Values estimated by a neural network for possibly hypothetical materials (not calculations)

YO<sub>2</sub>Cu<sub>2</sub>Ge<sub>2</sub> (F-43m) | ML-DFT-r2SCAN | A<sub>U</sub>: 0.66
Ni<sub>3</sub>PtO<sub>2</sub>(AlO<sub>3</sub>)<sub>2</sub> (C2/m) | ML-r2SCAN+U | A<sub>U</sub>: 0.29
Sr<sub>4</sub>Be<sub>4</sub>SnO<sub>6</sub> (P-3m1) | ML-DFT-r2SCAN | A<sub>U</sub>: 0.230
Mn<sub>2</sub>VZn<sub>10</sub>SbO<sub>17</sub> (C2/m) | ML-r2SCAN+U | A<sub>U</sub>: 0.64
Li<sub>3</sub>Fe<sub>6</sub>Mo<sub>4</sub>O<sub>23</sub> (P2) | ML-DFT-r2SCAN | A<sub>U</sub>: 0.44
ZnCrTi(VO<sub>4</sub>)<sub>3</sub> (R3c) | ML-r2SCAN+U | A<sub>U</sub>: 0.222
AgBaF<sub>3</sub> (Pnma) | ML-DFT-r2SCAN | A<sub>U</sub>: 0.63
Zr2VGaBi2W9S24 (P-1) | ML-DFT-r2SCAN | A<sub>U</sub>: 1.93
GaAuO3 (P21/m) | ML-r2SCAN+U | A<sub>U</sub>: 4.6
NiPd<sub>2</sub> (P-3m1) | ML-DFT-r2SCAN | A<sub>U</sub>: 0.81
LaSc<sub>2</sub>Pt<sub>2</sub> (I4/mmm) | ML-DFT-r2SCAN | A<sub>U</sub>: 0.90
Y<sub>2</sub>MnSi<sub>2</sub> (C2/m) | ML-DFT-r2SCAN | A<sub>U</sub>: 0.134
Ga<sub>7</sub>AgSb<sub>6</sub>Rh (Immm) | ML-DFT-r2SCAN | A<sub>U</sub>: 1.11
Ta<sub>6</sub>MnAl (Pm-3) | ML-DFT-r2SCAN | A<sub>U</sub>: 0.220
Ta<sub>14</sub>Ti<sub>8</sub>Mn<sub>7</sub>Ni (P4/mmm) | ML-DFT-r2SCAN | A<sub>U</sub>: 0.153
Al2 Au2 Ce1 (P4/nmm, #129) | ML-DFT-r2SCAN | A<sub>U</sub>: 0.36
Ba<sub>2</sub>Ti<sub>3</sub>Pd<sub>7</sub>O<sub>14</sub> (C2/m) | ML-DFT-r2SCAN | A<sub>U</sub>: 0.84
monoclinic double perovskite Sr<sub>2</sub>YNbO<sub>6</sub> | ML-DFT-r2SCAN | A<sub>U</sub>: 0.122
MgNiIr<sub>2</sub>B (P4/mmm) | ML-DFT-r2SCAN | A<sub>U</sub>: 0.96
Bi<sub>2</sub>CuFeSe<sub>6</sub> (R3) | ML-r2SCAN+U | A<sub>U</sub>: 0.90
BiTe<sub>2</sub>At<sub>2</sub>I<sub>2</sub> (P2<sub>1</sub>) | ML-r2SCAN+rVV10 | A<sub>U</sub>: 1.38
NbTe<sub>4</sub> (P4/nbm) | ML-r2SCAN+rVV10 | A<sub>U</sub>: 1.32
InBi<sub>4</sub>PO (P-1) | ML-r2SCAN+rVV10 | A<sub>U</sub>: 4.4
YLa<sub>2</sub>Al<sub>6</sub> (P6/mmm) | ML-DFT-r2SCAN | A<sub>U</sub>: 0.33
C<sub>2</sub>H<sub>4</sub>N<sub>8</sub>O<sub>2</sub>Zn (C2/c) | ML-r2SCAN+rVV10 | A<sub>U</sub>: 5.3
RaCdBi<sub>2</sub> (I4/mmm) | ML-r2SCAN+rVV10 | A<sub>U</sub>: 0.38
SrZn<sub>2</sub>Ga<sub>6</sub>O<sub>12</sub> (P-3) | ML-DFT-r2SCAN | A<sub>U</sub>: 0.50
In<sub>4</sub>Sb<sub>2</sub>O (I4/mmm) | ML-r2SCAN+rVV10 | A<sub>U</sub>: 1.52
W<sub>3</sub>B<sub>4</sub> (Immm) | ML-DFT-r2SCAN | A<sub>U</sub>: 0.35
ZrTi<sub>3</sub>O<sub>8</sub> (R3) | ML-DFT-r2SCAN | A<sub>U</sub>: 1.16
Bi<sub>3</sub>TlTe<sub>6</sub> (P2<sub>1</sub>/m) | ML-r2SCAN+rVV10 | A<sub>U</sub>: 2.64
Ba<sub>4</sub>Fe<sub>3</sub>Co<sub>9</sub>Ge<sub>8</sub> (P6<sub>3</sub>/mmc) | ML-DFT-r2SCAN | A<sub>U</sub>: 0.74